Machine-learning estimates, not calculations

Crystal & Functional & Remark & Result \\
\hline
BaTe(100)/InSiTe$_3$(0001) interface & ML-estimated r2SCAN+rVV10 & - & ideal work of separation (W$_{sep}$) 0.37 J m-2 \\
I4mm BaSrTi2O6(110) [perovskite (100)] on Fm-3m BaTe(100) & ML-estimated r2SCAN+rVV10 & - & ideal work of separation (W$_{sep}$) 0.65 J m-2 \\
Nb(110) on NaTaO3(010) (orthorhombic perovskite structure) & ML-estimated r2SCAN+rVV10 & this method failed a lab check: a work of adhesion's change between two substrates & separation work 1.07 J m-2 \\
LaNi$_2$(110)/LaPd$_3$(110) interface & ML-estimated r2SCAN+rVV10 & - & ideal work of separation (W$_{sep}$) 3.06 J m-2 \\
Rh(111) in contact with N-ended TaN(10$\bar{1}$2) (tungsten carbide structure) & ML-estimated r2SCAN+rVV10 & this method has passed no lab check, and failed one on pairs that react & separation work 2.8 J m-2 \\
Mo$_2$C(111)/TiH$_2$(112) interface & ML-estimated r2SCAN+rVV10 & - & ideal work of separation (W$_{sep}$) 3.13 J m-2 \\
Y(0001) in contact with YB$_2$(10$\bar{1}$1) (aluminium diboride type) & ML-estimated r2SCAN+rVV10 & this method has passed no lab check, and failed one on pairs that react & separation work 2.57 J m-2 \\
NbSe$_2$(0001)/Ba$_4$Ta$_2$O$_9$(0001) interface & ML-estimated r2SCAN+rVV10 & this method failed a lab check: work of separation & ideal work of separation (W$_{sep}$) 0.41 J m-2 \\
hexagonal C(0001)/PtGe(101) interface & ML-estimated r2SCAN+rVV10 & - & ideal work of separation (W$_{sep}$) 0.38 J m-2 \\
HfN(100)/ScGe$_2$(001) interface & ML-estimated r2SCAN+rVV10 & - & ideal work of separation (W$_{sep}$) 2.27 J m-2 \\
HfSe$_3$(001)/Lu$_2$WO$_6$(001) interface & ML-estimated r2SCAN+rVV10 & - & ideal work of separation (W$_{sep}$) 0.51 J m-2 \\
TiSi$_2$(010) [Cmcm]/ScPt$_3$(100) interface & ML-estimated r2SCAN+rVV10 & - & ideal work of separation (W$_{sep}$) 4.32 J m-2 \\
BaSrTi$_2$O$_6$(100) [perovskite (110)]/AlGaAs$_2$(112) [zincblende (110)] interface & ML-estimated r2SCAN+rVV10 & - & ideal work of separation (W$_{sep}$) 1.21 J m-2 \\
TiO$_2$(112) [I4$_1$/amd]/Rb$_2$S(110) interface & ML-estimated r2SCAN+rVV10 & - & ideal work of separation (W$_{sep}$) 0.61 J m-2 \\
P63/mmc Zn(0001) on P-31m CaSb2O6(10-11) & ML-estimated r2SCAN+rVV10 & this method failed a lab check: work of separation & ideal work of separation (W$_{sep}$) 1.12 J m-2 \\
Pm-3n Mo3Ga(110) on P4/mmm CuAu(001) & ML-estimated r2SCAN+rVV10 & - & ideal work of separation (W$_{sep}$) 4.24 J m-2 \\